ML-r²SCAN+D3 predicts that a-Sb–Se (16 at.% Sb and 84 at.% Se) (remark: a learned potential made the glass) has a predicted band gap excluding tail states of 1.17 eV. ML-HSE06 predicts that a-SiYTaON (20.2 at.% Si, 15.5 at.% Y, 3.1 at.% Ta, 41 at.% O and 20.2 at.% N) (remark: a learned potential made the glass) has a predicted electronic gap counting tail states of 4.10 eV. ML-r²SCAN+D3 gives amorphous As44Ge23Se15Ga18 (remark: a learned potential made the glass) a predicted band gap excluding tail states of 1.45 eV. ML-r²SCAN gives a-SiMgON (25.7 at.% Si, 15.8 at.% Mg, 40.9 at.% O and 17.5 at.% N) (remark: a learned potential made the glass) a predicted electronic gap counting tail states of 3.39 eV. ML-r²SCAN predicts that a-SiAlTiON (22.7 at.% Si, 9.9 at.% Al, 2.8 at.% Ti, 61.2 at.% O and 3.2 at.% N) (remark: a learned potential made the glass) has a predicted electronic gap counting tail states of 2.79 eV. ML-r²SCAN gives amorphous As72La28 oxide (remark: a learned potential made the glass) a predicted electronic gap counting tail states of 3.56 eV. ML-r²SCAN gives amorphous silicon strontium lanthanum oxide (Sr/(Si+Sr+La) = 0.4, La/(Si+Sr+La) = 0.17) (remark: a learned potential made the glass) a predicted electronic gap counting tail states of 4.26 eV. ML-HSE06 predicts that amorphous silicon lanthanum yttrium titanium oxide (La/(Si+La+Y+Ti) = 0.25, Y/(Si+La+Y+Ti) = 0.13, Ti/(Si+La+Y+Ti) = 0.09) (remark: a learned potential made the glass) has a predicted electronic gap counting tail states of 5.00 eV.